All results below come from a machine-learned surrogate that estimates what the named method would give; none is a calculation or measurement. Some random noise has been added.

Note on an extra Pd atom between lattice sites at the Ge (110) face beneath a layer of NiSi (remark: an idealized interface): dopant segregation energy (best interface site relative to the semiconductor interior, negative if the interface is preferred) with ML-DFT-r2SCAN is -2.1 eV.
This section concerns one S atom in an interstitial position where YGa meets Si (111) (remark: an idealized interface), whose best-site segregation energy (interface minus semiconductor interior) in ML-DFT-r2SCAN is about -5.0 eV.
The table lists the ML-DFT-r2SCAN energy of segregation (dopant at the optimal interface site minus dopant in the semiconductor) for a single F interstitial at the interface of ScNi on Si (001) (remark: an idealized interface) as about -1.8 eV.
If ML-DFT-r2SCAN is used for Te substituting for Si placed at the Hf5Ge3 (Mn5Si3 type)-on-Si (110) interface (remark: an idealized interface), the resulting segregation energy (dopant energy at the best interface site minus that inside the semiconductor) is about -2.18 eV.
Note on a substitutional Be atom at the plane of contact between WGe2 (MoSi2 type) and Si (001) (remark: an idealized interface): energy of segregation (dopant at the optimal interface site minus dopant in the semiconductor) with ML-DFT-r2SCAN is -1.6 eV.
For reference, the ML-DFT-r2SCAN segregation energy (dopant energy at the best interface site minus that inside the semiconductor) for ZrSi2 (C49) on SiGe (001) with substitutional S on the Si site at the interface (remark: an idealized interface) is about -2.54 eV.
